Learned estimates of DFT results for known or invented materials (not simulated directly):

[ML-HSE06 + spin-orbit coupling] junction between In0.4375Al0.4375Ga0.125Sb and AlSb, strained to GaSb (001) (remark: this method failed a lab check): band offset CBM(second layer) − CBM(first layer) = 0.1 eV
[ML-r2SCAN+rVV10] Mo3Bi4Cu3O16 (P3m1, no. 156), (11-20) face: work function = 4.5 eV
[ML-DD-RSH-CAM] SnTe (Pnma), Cu on Sn's site (remark: further charges may be stable): E(-1/0) - E_VBM = 0.0 eV
[ML-r2SCAN+rVV10] Ca3SiSe5 (Pnma, no. 62): compression modulus = 43 GPa